Machine-learning estimates, not calculations

Compound & Method & Remark & Work of separation [J/m2] \\
\hline
orthorhombic barium zinc oxysulfide (110) deposited on cubic MgSe$_2$(110) & surrogate r2SCAN+rVV10 & - & 1.45 \\
orthorhombic titanium digermanide (010) deposited on tetragonal chromium dioxide (101) & surrogate r2SCAN+rVV10 & - & 2.49 \\
B2 ErMg(110) deposited on tetragonal calcium hydride chloride (001) & surrogate r2SCAN+rVV10 & this method failed a lab check: work of separation & 0.42 \\
tetragonal VNi$_3$(001) deposited on cubic Mo$_3$Ge(100) & surrogate r2SCAN+rVV10 & - & 5 \\